Estimates from a network trained on simulations for possibly hypothetical materials (not simulated directly):

Pr2TiO4Te (No. 14); ML-r²SCAN; m_e*: 3.0 m₀